Ge (110) contacted by Gd₅Si₃ was studied in ML-r2SCAN, where its interface energy equals -0.72 J/m². Fe7PdN2 [Fm-3m] was studied in ML-r2SCAN, where its phonon-limited resistivity at 300 K equals 48 μΩ cm. trigonal CeMgTeO₆ [P-31c] was studied in ML-r2SCAN, where its static permittivity equals 16.4. Within ML-r²SCAN+rVV10, Ru(0001) on Y2O3(110) (bixbyite structure) (remark: this method failed a lab check) is found to have a work of separation of 1.46 J/m². Within ML-r2SCAN, orthorhombic SrCaCuO₃ [Imm2] is found to have a static permittivity of 13.9. Within ML-HSE06+SOC, the Al₀.₆₈₇₅Ga₀.₃₁₂₅As₀.₃₁₂₅Sb₀.₆₈₇₅/In₀.₆₂₅Al₀.₃₇₅As interface (substrate: In₀.₁₂₅Ga₀.₈₇₅As(001)) (remark: this method failed a lab check) is found to have an electron barrier from the first layer into the second of -0.33 eV. Within an ML model of the study of adsorption in HSE06 (starting from r²SCAN's structures), the (110) surface of ZnCaS2 [I-42d] is found to have an adsorption energy of S by HSE06 of 0.53 eV. Within ML-r²SCAN+U, triclinic Ca₂Ga₃O₈ [P-1] is found to have an energy of formation of -2.20 eV/atom. Within ML-r²SCAN+rVV10, monoclinic GeBr₂F₂ [C2/c] is found to have a bulk modulus of 8.9 GPa. Within ML-r2SCAN, tetragonal Ag₃PdBa [I-4m2] is found to have a predicted band gap of 0.00 eV. orthorhombic Li₂VO₂ [C222₁] was studied in ML-r²SCAN+U, where its bulk modulus equals 107 GPa. PaMnP2I3Br3 [Cmc21] was studied in ML-r2SCAN, where its mean electron mass equals 16.7 m_e. A neutral vacant N site (VN) in rhombohedral Hf₅N₆H₂ [R-3m] (N-rich conditions) was studied in ML-r2SCAN, where its defect formation energy equals 3.30 eV. cubic CrCuSeO [I2₁3] was studied in ML-r2SCAN, where its static permittivity equals 18.9. Within ML-r2SCAN, a neutral vacant La site (VLa) in monoclinic La₂RhGa₂ [C2/m] (La-rich conditions) is found to have a defect formation energy of 2.86 eV. tetragonal ZrSiSe (001)/orthorhombic CaTiO₃ (010) was studied in ML-r²SCAN+rVV10 (remark: this method failed a lab check), where its work of separation equals 0.48 J/m².